Learned estimates of DFT results for real and hypothetical materials:

According to ML-r2SCAN+rVV10, Zr(SO4)2 [Pnma] has a hole mass of 6.5 m_e. At the ML-r2SCAN+rVV10 level, InSn$_{11}$PH$_{18}$O$_{3}$F$_{4}$ [No. 7] shows a hole mass of 1.08 m_e. At the ML-r2SCAN+rVV10 level, AsO2 [P21/m] shows a hole mass of 1.83 m_e. According to an ML model of a calculation of effective masses (r2SCAN on HSE06's structure, without spin-orbit coupling), RbGaO$_{2}$ [No. 61] has a mean hole mass of 8.1 mₑ. At the ML-r2SCAN+rVV10 level, Co$_{3}$H$_{24}$C$_{28}$SN$_{14}$O$_{10}$ [No. 15] shows a hole mass of 16.4 m_e. According to ML-r2SCAN+rVV10, C$_{12}$H$_{13}$S$_{3}$O$_{5}$ [No. 2] has a hole mass of 6.4 m_e. At the ML-r2SCAN+rVV10, averaged at 300 K level, YGaO$_{3}$ [No. 185] shows a mean hole mass of 3.9 mₑ. At the ML-r2SCAN+rVV10 level, NbP$_{4}$Se$_{10}$Cl$_{5}$ [No. 2] shows a hole mass of 3.7 m_e. At the ML-r2SCAN+rVV10 level, AcI$_{2}$F [No. 160] shows a hole mass of 1.50 m_e. At the ML-r²SCAN level, RbSbF$_{4}$ [No. 59] shows a hole mass of 5.3 m_e. According to ML-r²SCAN, Li2YAsS4 [Imma] has a hole mass of 0.57 m_e. At the ML-r2SCAN+rVV10 level, NaAgThBr6 [P42nm] shows a hole mass of 2.67 m_e. According to ML-r2SCAN+rVV10, averaged at 300 K, ScTaO4 [P2/c] has a mean hole mass of 3.02 mₑ. At the ML-r²SCAN level, Pb(N3)I [Pnma] shows a hole mass of 1.08 m_e. At the ML-r²SCAN level, ZrCuW2O8 [Pbam] shows a hole mass of 4.2 m_e. At the ML-r²SCAN level, Sr$_{3}$Li$_{3}$Mg$_{7}$F$_{23}$ [No. 74] shows a hole mass of 15.6 m_e. At the ML-r²SCAN level, SrCaPaVS$_{6}$ [No. 2] shows a hole mass of 5.0 m_e. According to ML-r2SCAN+U, Mn$_{3}$Fe(AsO$_{4}$)$_{4}$ [No. 8] has a hole mass of 2.57 m_e. At the ML-r2SCAN+rVV10 level, Al$_{4}$PS$_{2}$Br$_{5}$ [No. 36] shows a hole mass of 4.0 m_e. According to ML-r2SCAN+U, Sr$_{3}$Co$_{2}$O$_{6}$ [No. 15] has a hole mass of 5.5 m_e. At the ML-r²SCAN level, K$_{4}$Li$_{3}$In$_{2}$Ag$_{3}$O$_{8}$ [No. 44] shows a hole mass of 2.17 m_e. According to ML-r²SCAN, CaYCuSeS2 [Cmcm] has a hole mass of 1.06 m_e. At the ML-r2SCAN+U+rVV10 level, C$_{12}$H$_{18}$Zn$_{3}$N$_{4}$O$_{18}$ [No. 2] shows a hole mass of 14.2 m_e. At the ML-r2SCAN+rVV10 level, HgIn$_{2}$Te$_{4}$ [No. 82] shows a hole mass of 0.47 m_e. At the ML-r²SCAN level, BaSr$_{7}$Sn$_{8}$F$_{48}$ [No. 25] shows a hole mass of 21.1 m_e. At the ML-r2SCAN+U level, CsNaMnAs$_{2}$O$_{6}$ [No. 4] shows a hole mass of 20.4 m_e. According to ML-r2SCAN+rVV10, La5Bi3Ru3PtO19 [P2/m] has a hole mass of 4.1 m_e. According to ML-r²SCAN, Nd$_{2}$TeO$_{6}$ [No. 132] has a hole mass of 3.08 m_e. At the ML-r2SCAN+rVV10 level, Na$_{2}$MgSn$_{2}$Se$_{6}$ [No. 12] shows a hole mass of 0.86 m_e. At the ML-r2SCAN+rVV10 level, Li3K3MgBr8 [R-3m] shows a hole mass of 2.84 m_e. At the ML-r2SCAN+U level, ScTaW2O8 [P2/c] shows a hole mass of 5.1 m_e. At the ML-r2SCAN+U level, Ba$_{3}$CrTa$_{2}$O$_{9}$ [No. 1] shows a hole mass of 4.2 m_e.